ML estimates.

crystal & symmetry & system & theory & remark & result \\
\hline
Pb2AlNbO6 & Fm-3m, no. 225 & lead antisite on the niobium site, in the growth that favours it most & ML-r2SCAN with HSE06 band edges & further charges may be stable & formation energy (E_F = E_g/2) 1.19 eV \\
In2AsP & P-4m2, no. 115 & carbon-for-phosphorus substitution, in the growth that favours it most & ML-r2SCAN+rVV10 with HSE06 band edges & further charges may be stable & formation energy (E_F = E_g/2) 2.58 eV \\
SiS2 & Ibam & interstitial H, in the growth that favours it most & ML-r2SCAN+rVV10 with HSE06 band edges & further charges may be stable & formation energy (E_F = E_g/2) 2.14 eV \\
K2ScCrB2S7 & P2/m, no. 10 & barium-for-potassium substitution, in the growth that favours it most & ML-r2SCAN with HSE06 band edges & further charges may be stable & formation energy (E_F = E_g/2) 0.32 eV \\
Ca3CdO4 & R-3m, no. 166 & cadmium antisite on the calcium site, in the growth that favours it most & ML-r2SCAN with HSE06 band edges & further charges may be stable & formation energy (E_F = E_g/2) 0.12 eV \\
Si4BC4P & R3m, no. 160 & oxygen-for-phosphorus substitution, in the growth that favours it most & ML-r2SCAN with HSE06 band edges & further charges may be stable & formation energy (E_F = E_g/2) 4.39 eV \\
Hf7ZrO16 & P1, no. 1 & hydrogen at an interstitial site, in the growth that favours it most & ML-r2SCAN with HSE06 band edges & further charges may be stable & formation energy (E_F = E_g/2) 1.15 eV \\
indium arsenate (InAsO4) & I4_1/a, no. 88 & arsenic interstitial, in the growth that favours it most & ML-r2SCAN with HSE06 band edges & further charges may be stable & formation energy (E_F = E_g/2) 1.68 eV \\
Yb4Br3Cl3O & P2_1/c, no. 14 & chlorine antisite on the ytterbium site, in the growth that favours it most & ML-r2SCAN with HSE06 band edges & further charges may be stable & formation energy (E_F = E_g/2) 0.90 eV \\
BeCdGe2As4 & I-4, no. 82 & cobalt at an interstitial site & an ML model of the study of a defect (r2SCAN, against HSE06's band edges) & further charges may be stable & defect formation enthalpy at mid-gap E_F under the growth conditions most favourable to the defect 2.49 eV \\
Hf(SeO3)2 & Pa-3 & O vacancy, in the growth that favours it most & ML-r2SCAN with HSE06 band edges & further charges may be stable & formation energy (E_F = E_g/2) 1.63 eV \\
C13H14BrNO & P21 & B on C's site, in the growth that favours it most & ML-r2SCAN with HSE06 band edges & further charges may be stable & formation energy (E_F = E_g/2) 2.56 eV \\
lanthanum diarsenide (LaAs2) & Cc, no. 9 & carbon-for-arsenic substitution, in the growth that favours it most & ML-r2SCAN with HSE06 band edges & further charges may be stable & formation energy (E_F = E_g/2) 3.56 eV \\
CsTbZnSe3 & Cmcm, no. 63 & holmium-for-terbium substitution, in the growth that favours it most & ML-r2SCAN+rVV10 with HSE06 band edges & further charges may be stable & formation energy (E_F = E_g/2) -0.04 eV \\
Sr2Zr7O16 & R-3, no. 148 & phosphorus-for-oxygen substitution, in the growth that favours it most & ML-r2SCAN with HSE06 band edges & further charges may be stable & formation energy (E_F = E_g/2) 2.95 eV \\